Surrogate-model predictions

[surrogate r2SCAN+rVV10] hexagonal Co (0001)/tetragonal Mo2N (101) interface: W_sep = 4.5 J m⁻²
[surrogate r2SCAN+rVV10] Ba (110) deposited on Ga-terminated Ti2GaC (0001) (remark: this method has passed no lab check, and failed one on pairs that react): W_sep = 1.9 J m⁻²
[surrogate r2SCAN+rVV10] cubic ScSe (100)/cubic HfRu (111) interface: W_sep = 2.8 J m⁻²
[surrogate r2SCAN+rVV10] P6/mmm YSi2(10-11) on P63/mmc Mg(10-10): W_sep = 1.5 J m⁻²
[surrogate r2SCAN+rVV10] Fm-3m LiF(100) on Pmc21 AlInN2(010) [wurtzite (10-10)]: W_sep = 0.8 J m⁻²
[surrogate r2SCAN+rVV10] cubic KCl (100)/tetragonal SrO2 (001) interface: W_sep = 0.3 J m⁻²
[surrogate r2SCAN+rVV10] P4/mmm MnIr(110) on Cc Cu2SnS3(010) (remark: this method failed a lab check: work of separation): W_sep = 2.5 J m⁻²
[surrogate r2SCAN+rVV10] Pm-3m YAg(110) on R-3m RbSmO2(0001) (remark: this method failed a lab check: work of separation): W_sep = 0.3 J m⁻²
[surrogate r2SCAN+rVV10] NaCl-type InTe (111)/face-centered cubic Pt (110) interface: W_sep = 2.9 J m⁻²
[surrogate r2SCAN+rVV10] monoclinic CoGe (100)/tetragonal WSi2 (001) interface: W_sep = 3.1 J m⁻²
[surrogate r2SCAN+rVV10] D88 Ti5Si3 (10-10)/A15 W (110) interface: W_sep = 5.3 J m⁻²
[surrogate r2SCAN+rVV10] Rh (001) deposited on ε-TaN-type TaN (10−11) (remark: this method has passed no lab check, and failed one on pairs that react): W_sep = 4.2 J m⁻²
[surrogate r2SCAN+rVV10] cubic LuMg (100)/tetragonal ZnGa2Se4 (100) interface (remark: this method failed a lab check: work of separation): W_sep = 2.5 J m⁻²
[surrogate r2SCAN+rVV10] orthorhombic perovskite BaTiO3 (100)/orthorhombic Ba2PdF6 (100) interface: W_sep = 1.5 J m⁻²
[surrogate r2SCAN+rVV10] hexagonal Mg (0001)/orthorhombic Ti6Ge5 (010) interface: W_sep = 1.7 J m⁻²
[surrogate r2SCAN+rVV10] orthorhombic perovskite SrNbO3 (010)/L21 Co2FeSi (110) interface: W_sep = 2.6 J m⁻²
[surrogate r2SCAN+rVV10] I4/mmm VNi3(001) on Pna21 CdP2(010) (remark: this method failed a lab check: work of separation): W_sep = 2.7 J m⁻²
[surrogate r2SCAN+rVV10] Mn5Si3-type Y5Si3 (0001)/hexagonal Al5C3N (0001) interface (remark: this method failed a lab check: work of separation): W_sep = 1.4 J m⁻²
[surrogate r2SCAN+rVV10] tetragonal SrGa4 (103)/TiSi2 (001) (Cmcm) interface: W_sep = 1.6 J m⁻²
[surrogate r2SCAN+rVV10] hexagonal GaN (10-10)/orthorhombic BaBr2 (101) interface: W_sep = 0.8 J m⁻²
[surrogate r2SCAN+rVV10] hexagonal MoC (10-10)/cubic Pd3Sn (111) interface: W_sep = 3.2 J m⁻²
[surrogate r2SCAN+rVV10] orthorhombic PtGe2 (101)/face-centered cubic Rh (111) interface: W_sep = 3.4 J m⁻²
[surrogate r2SCAN+rVV10] NaCl-type TbAs (100)/tetragonal AlInAs2 (100) [zincblende (110)] interface (remark: this method failed a lab check: work of separation): W_sep = 0.9 J m⁻²
[surrogate r2SCAN+rVV10] Pnma TiSi(001) on Pnnm CuSe2(010): W_sep = 1.9 J m⁻²